Machine-learning estimates, not calculations

We ran ML-predicted DFT (r2SCAN) on the Mn–vacancy pair moving on the C sublattice in 4H-SiC (space group P63mc, No. 186) (q = +1) and found that its migration barrier is 5.08 eV. When the (B_{Si} + As_{Si}) complex in quartz (SiO2) (space group P3221, No. 154) is calculated with estimated hybrid DFT (HSE06) (remark: shallow levels aren't counted), the transition level above valence band (0/-2) is 5.4 eV. We ran surrogate hybrid DFT (HSE06) on the (Te_{O} + Al_{Hf}) complex in ferroelectric orthorhombic HfO2 (remark: shallow levels aren't counted) and found that its transition level above valence band (-1/-3) is 5.94 eV. We ran surrogate hybrid DFT (HSE06) on Lu on Zr's site next to interstitial F in monoclinic ZrO2 (space group P21/c) (remark: shallow levels aren't counted) and found that its transition level above valence band (-1/-2) is 1.56 eV. We ran surrogate hybrid DFT (HSE06) on the (In_{Zr} + In_{Zr}) complex in ZrHfO4 (space group Pc, No. 7) (modeled as an ordered alloy) (remark: shallow levels aren't counted) and found that its transition level above valence band (0/-2) is 1.19 eV. We ran estimated hybrid DFT (HSE06) on the (Te_{N} + Ga_{N}) complex in AlN and found that its binding energy (positive if they attract) (Ga_N(+4) + Te_N(+1) → Ga_N–Te_N(+5)) is -0.98 eV. When the (F_{O} + As_{Al}) complex in sapphire (Al2O3) is calculated with estimated hybrid DFT (HSE06), the binding energy (positive if they attract) (As_Al(-2) + F_O(-1) → As_Al–F_O(-3)) is 2.42 eV.